Machine-learning estimates, not calculations

ML-estimated HSE06 run on cubic BAs, single Nb atom replacing B directly beside Sn substituting for B finished: energy gain upon Nb_B(+1) + Sn_B(+1) → Nb_B–Sn_B(+2) = -0.3 eV
ML-predicted HSE06 run on monoclinic Ga2O3, O in place of one Ga atom paired with a Sc atom occupying a Ga site finished: binding energy, neutral complex from neutral partners = 0.54 eV
estimated HSE06 run on 4H-SiC, complex of a single Mg atom replacing Si and the Nb_C substitutional defect at nearest-neighbour separation finished: binding energy evaluated at mid-gap = 1.72 eV
ML-HSE06 run on zinc-blende SiGe [F-43m], Be_Si-C_Si pair, an ordered alloy finished: stabilization energy of the pair in Be_Si(-2) + C_Si(0) → Be_Si–C_Si(-2) = -0.03 eV
ML-predicted HSE06 run on monoclinic HfO2, B-on-Hf substitution directly beside the H interstitial finished: binding energy with pair and constituents neutral = 5.82 eV
estimated HSE06 run on bulk 2H-WSe2, Sr replacing a W atom next to the W vacancy finished: neutral complex dissociation energy = 2.76 eV
surrogate r2SCAN run on NiSi2 [Fm-3m], Ti hopping via vacancies, fluorite-type, on Si's site, paired with a vacancy of Si finished: migration energy = 1.81 eV
ML-estimated HSE06 run on AlN [P63mc], interstitial Ga diffusion, wurtzite, charge -1 finished: kinetic barrier to long-range diffusion = 1.24 eV
estimated HSE06 run on tetragonal SrTiO₃ [I4/mcm], Y-for-Sr substitution paired with the vanadium interstitial finished: pairing energy (Y_Sr[+1] + vanadiumᵢ[+3] -> (Y_Sr-vanadiumᵢ)[+4], positive means attraction) = 0.04 eV
ML-estimated HSE06 run on bulk 2H-MoS2, Sr_Mo-Sr_Mo pair (remark: shallow levels aren't counted) finished: thermodynamic charge transition level (-1/-2) from the valence band = 0.87 eV
ML-HSE06 run on diamond cubic Si [Fd-3m], nearest-neighbor pair of a Li interstitial and an extra, interstitial Li atom (remark: shallow levels aren't counted) finished: ε(+2/0) referenced to the valence band edge = 0.96 eV
ML-HSE06 run on orthorhombic Si2N2O, La_Si-Na_Si pair (remark: shallow levels aren't counted) finished: -2/-3 thermodynamic level (from VBM) = 3.44 eV
surrogate HSE06 run on diamond-cubic Ge [Fd-3m], Sb_Ge-Li_i pair finished: binding energy evaluated at the valence band's top = -0.3 eV
surrogate HSE06 run on alpha-quartz SiO2 [P3221], beryllium atom occupying a silicon site paired with a Sn_Si substitution finished: binding energy of the neutral pair = 0.82 eV
ML-predicted HSE06 run on rock-salt MgO, 1NN complex of Ge at a site normally held by Mg with a single S atom replacing O finished: binding energy associated with Ge_Mg(-1) + S_O(0) → Ge_Mg–S_O(-1) = 0.83 eV
surrogate HSE06 run on rhombohedral LaAlO3 [R-3c], H_i defect immediately neighbouring the Ta_La substitutional defect finished: binding energy (positive if they attract) (between neutral defects) = 2.46 eV
surrogate r2SCAN run on YF3, Hf on interstitial sites carrying total charge +2, orthorhombic finished: activation energy for migration = 1.79 eV
surrogate HSE06 run on zinc-blende InP [F-43m], complex of Mg replacing an In atom and Na at an In site finished: fixed-charge binding energy (q = -1) = 0.22 eV
ML-HSE06 run on zinc-blende GaAs, Sc on the Ga site next to Si at an As site (remark: shallow levels aren't counted) finished: location of ε(0/-1) above the valence band edge = 0.15 eV
ML-estimated HSE06 run on monoclinic ZrO2, Cu_i interstitial beside a sodium atom occupying a zirconium site finished: reaction energy gain for Na_Zr(-3) + Cu_i(-1) → Na_Zr–Cu_i(-4) = 0.08 eV
estimated HSE run on hexagonal La2O3 [#164], defect pair of an interstitial vanadium atom and an interstitial vanadium atom (remark: shallow levels aren't counted) finished: (1+/0) level relative to the valence band maximum = 4.01 eV
ML-predicted HSE06 run on HfZrO4 [Pc], In on Zr's site next to interstitial O, an ordered alloy finished: neutral complex dissociation energy = 0.63 eV
ML-HSE06 run on litharge-type SnO, nearest-neighbor pair of a Mn interstitial and a Cl_i interstitial finished: binding energy (positive if they attract) (between neutral defects) = 1.24 eV
estimated HSE06 run on anatase TiO2 [I41/amd], Ag_Ti-Mg_Ti pair (remark: shallow levels aren't counted) finished: -3/-5 level relative to the VBM = 1.98 eV
ML-predicted HSE06 run on crystalline InGaZnO4, with Ga and Zn ordered in rows, Na on Zn's site next to a vacancy of In finished: binding energy for E_F pinned at the valence band's top = 1.48 eV
ML-estimated HSE06 run on fluorite CaF2, Ti at a site normally held by Ca and W substituting for Ca on neighbouring sites finished: binding energy (positive if they attract) (Ti_Ca(0) + W_Ca(0) → Ti_Ca–W_Ca(0)) = 0.89 eV
ML-predicted r2SCAN run on ZnSe [F-43m], Br(i), q = -1, zinc-blende finished: energy barrier for diffusion (excluding formation) = 0.82 eV
ML-predicted HSE06 run on HfSiO4 [I41/amd], Na on Hf's site next to interstitial H finished: binding energy for Na_Hf(+1) + H_i(+1) → Na_Hf–H_i(+2) = 0.33 eV
estimated HSE06 run on cubic Sc2O3, Y substituting for Sc next to N substituting for O finished: binding energy when E_F lies at the conduction band's bottom = 0.04 eV
ML-estimated HSE06 run on theta-Al2O3 [C2/m], Ti substituting for Al as a nearest neighbour of interstitial Na finished: binding energy when E_F lies at the valence band's top = -0.47 eV
estimated HSE06 run on quartz-type GeO2, Zn-on-Ge substitution in the first coordination shell of the Ge_O substitutional defect (remark: shallow levels aren't counted) finished: charge transition level (+2/+1) below the conduction band minimum = 2.81 eV
ML-HSE06 run on zinc-blende AlAs, interstitial H atom and F at a site normally held by As on neighbouring sites (remark: shallow levels aren't counted) finished: energy of the +1/0 transition above the valence band top = 1.45 eV